These calculated values have been blurred a little, so none is exact

4H-SiC (P6_3mc, hexagonal), B–P complex (B(Si)–P(C)); approximate HSE06 (remark: B_Si–P_C(0) can rearrange into a lower defect); binding energy Eb (isolated defects minus complex) for neutral defects: 4.19 eV